Values estimated by a neural network for known or invented materials

rhombohedral CsPd₄Ga₃ (space group R3̄m), (0001) facet; ML-r2SCAN+rVV10; vacuum work function 1.62 eV
tetragonal Ta₃NbN₄O₁₆ (space group P4̄m2), neutral oxygen monovacancy, O-rich; ML-r2SCAN; defect formation energy 1.66 eV
cubic MgZn₇Se₈ (space group F4̄3m); ML-r2SCANh (remark: without LO-TO splitting); highest optical phonon frequency at Γ 300 1/cm
amorphous Si43Y33Sr24 oxide; ML-HSE06 (remark: a learned potential made the glass); estimated band gap including tail states 5.44 eV
Hg0.625Cd0.375S/GaSb on InAs(001); ML-HSE06 + SOC (remark: this method failed a lab check); conduction band step from Hg₀.₆₂₅Cd₀.₃₇₅S to GaSb 1.08 eV
DyIn4FeBi4O14 (space group P1); ML-r2SCAN; Tr(κL)/3 of the isotopically pure material at 300 K (BTE, r2SCAN functional) 1.81 W m⁻¹ K⁻¹
hexagonal ErNi₄Be (space group P6̄m2), (303̄1) facet; ML-r2SCAN; surface energy 2.18 J/m^2
Ag (space group P63/mmc), dilute Ga solute; ML-r2SCAN; solution energy referenced to the solute's elemental chemical potential -0.06 eV